crystal & theory & remark & mean coordination of the cations \\
\hline
a-Ta₀.₄₂W₀.₃₇Ge₀.₁₄Ti₀.₀₇O₂.₅₈ & ML-r²SCAN+rVV10 & a learned potential made the glass & 5.18 \\
amorphous Si45Mg31Cu24 oxide & ML-r²SCAN+rVV10 & a learned potential made the glass & 4.36 \\
a-Zr₀.₅₇Bi₀.₂₉Al₀.₁₄O₁.₇₈ & ML-r²SCAN+rVV10 & a learned potential made the glass & 5.86 \\
a-Ga₀.₅In₀.₃Hf₀.₁₄Zn₀.₀₆O₁.₅₄ & ML-r²SCAN+rVV10 & a learned potential made the glass & 5.12 \\
amorphous Zr65W35 oxynitride with 50% N & ML-r²SCAN+rVV10 & a learned potential made the glass & 5.70 \\
amorphous Al64Si36 oxynitride with 43% N & ML-r²SCAN+rVV10 & a learned potential made the glass & 4.21 \\
amorphous tin gallium indium oxide (Ga/(Sn+Ga+In) = 0.09, In/(Sn+Ga+In) = 0.07) & ML-r²SCAN+rVV10 & a learned potential made the glass & 5.80 \\
a-Ta₀.₅₉Te₀.₄₁O₂.₂₉ & ML-r²SCAN+rVV10 & a learned potential made the glass & 5.00 \\